Machine-learning estimates for materials that may not exist (not simulated directly)

crystal	space group	theory	Im ε_inter at ħω = 1 eV
B₄NRu₃	No. 63	ML-r²SCAN	20